Task: estimate the ML-r2SCAN with HSE06's shift result for amorphous B39Si26Ca21Zr14 oxynitride with 10% N (remark: a learned potential made the glass; this method failed a lab check).
Answer: estimated Tauc gap 5.11 eV